Estimates from a network trained on simulations for possibly hypothetical materials (not simulated directly):

BeCdSn15Se5S12 (No. 11) by ML-r2SCAN → conduction-band effective mass 0.41 mₑ
La2(SO4)3 (No. 15) by ML-r2SCAN → conduction-band effective mass 36 mₑ
FrNb3AtBr10 (No. 166) by ML-r²SCAN+rVV10 → conduction-band effective mass 5.4 mₑ
CsKCuBr4 (P21/m) by ML-r²SCAN+rVV10 → conduction-band effective mass 3.9 mₑ
NaBaB9O15 (No. 161) by ML-r2SCAN → conduction-band effective mass 0.64 mₑ
IO2F (No. 19) by ML-r²SCAN+rVV10 → conduction-band effective mass 1.14 mₑ
CaCl2·4H2O (No. 2) by ML-r²SCAN+rVV10 → conduction-band effective mass 0.47 mₑ
Li3NpS4 (No. 13) by ML-r2SCAN → conduction-band effective mass 7.5 mₑ